Surrogate-model predictions

Calculations on a W atom occupying a Ga lattice site adjacent to a W atom occupying a Ga lattice site in beta-gallium sesquioxide with ML-HSE (remark: shallow levels aren't counted) yield an ε(+/0) − Ev of 3.47 eV.
Calculations on a Sn atom occupying a Hf lattice site adjacent to a Li atom occupying a Hf lattice site in monoclinic hafnium(IV) oxide with ML-HSE (remark: shallow levels aren't counted) yield an ε(3−/5−) − Ev of 5.04 eV.
With ML-predicted HSE, we obtain for a N interstitial adjacent to an Al atom occupying a C lattice site in β-carborundum (remark: shallow levels aren't counted) an ε(2+/+) − Ev of 0.9 eV.
Calculations on a H interstitial adjacent to an As atom occupying an O lattice site in θ-aluminum(III) oxide [C2/m] with surrogate HSE (remark: shallow levels aren't counted) yield an ε(+/0) − Ev of 1.98 eV.